Crystal	Space group	Case	Functional	Remark	Result
Ba₂InSn₂(001)	C2/m, #12	-	ML-r2SCAN	-	surface energy per unit area 0.44 J/m²
Rh(111) on Sr-ended SrHfO3(010) (orthorhombic perovskite structure)	-	-	ML-r2SCAN+rVV10 with HSE06 band edges	-	n-type Schottky barrier 2.81 eV
Ba₃LaSb₃(112̄3)	R3̄, #148	-	ML-r2SCAN+rVV10	-	surface energy per unit area 0.59 J/m²
La2FeGaO6	P21/c	O vacancy	ML-HSE06	further charges may be stable	ε(0/-1) − Ev 3.54 eV